A fitted model's guesses for real and hypothetical materials (not simulated directly):

ML-DFT-r2SCAN run on La3Mg3Fe9GePd6 [R3m] finished: elastic constant (C33) = 156 GPa
ML-r2SCAN shifted to the HSE06 gap run on SrSO4 [P21/c, #14] finished: birefringence at 589 nm = 0.028
ML-DFT-r2SCAN run on Mg2SiPd4Pt [Pm, #6] finished: universal anisotropy index = 1.12
ML-DFT-r2SCAN run on V2NiRu6 [Fmmm] finished: spin polarisation of current = -2 %
ML-DFT-r2SCAN run on Mg2P7Br [P-31m, #162] finished: highest polar longitudinal frequency = 485 cm-1
ML-r2SCAN+rVV10 run on BaAuSi [P63/mmc, #194] finished: reflectance (550 nm) = 56.4 %
ML-vdW-DF-cx run on VNiBiN [R-3m, #166] finished: states at Fermi level = 0.65 per eV per atom